These calculated values have been blurred a little, so none is exact

wurtzite GaN (P63mc), Ge on Ga's site next to a vacancy of Ga | approximate HSE06 hybrid DFT | pair binding energy ((Ge_Ga-V_Ga)′ formed from Ge_Ga^• + V_Ga′′, positive = bound): 1.52 eV
monoclinic hafnium oxide (P2_1/c), vacancy-zirconium pair (V_Hf–Zr_Hf) | approximate HSE06 hybrid DFT (remark: the host may rearrange around Zr_Hf–v_Hf(+1); a lower state of Zr_Hf–v_Hf(+1) may be missing; the host may rearrange around Zr_Hf–v_Hf(0)) | (0/+1) CTL above the VBM: 0.6 eV
3C-SiC (F-43m), O on C's site next to a vacancy of C | approximate HSE06 hybrid DFT | (+3/+4) CTL above the VBM: -0.03 eV
beta-Ga2O3 (C2/m), vacancy of O next to a vacancy of O | approximate HSE06 hybrid DFT | pair binding energy ((V_O-V_O)^•• formed from V_O^× + V_O^••, positive = bound): 0.33 eV